Predictions of a model fitted to DFT for real and hypothetical materials:

Compound & Method & Remark & Density ρ [g/cm3] \\
\hline
non-crystalline MgO–SiO$_{2}$–Al$_{2}$O$_{3}$ (45.1 mol% MgO, 45.1 mol% SiO$_{2}$, 9.9 mol% Al$_{2}$O$_{3}$) & ML-r2SCAN+rVV10 & a learned potential made the glass & 2.78 \\
amorphous Hf67Zn27Ti6 oxide & ML-r2SCAN+rVV10 & a learned potential made the glass & 8.46 \\